Machine-learning estimates, not calculations

vanadium(111) [Im-3m]/titanium disilicide (021) [Cmcm] interface
functional: estimated r2SCAN+rVV10
work of separation: 4.48 J m⁻²

Ru2Si(001) [Pnma]/gold(111) [Fm-3m] interface
functional: estimated r2SCAN+rVV10
work of separation: 2.71 J m⁻²

molybdenum mononitride (10-10) [P63mc]/CoPt(001) [P4/mmm] interface
functional: estimated r2SCAN+rVV10
work of separation: 3.95 J m⁻²

platinum digermanide (101) [Pnnm]/tungsten mononitride (10-10) [P-6m2] interface
functional: estimated r2SCAN+rVV10
work of separation: 1.38 J m⁻²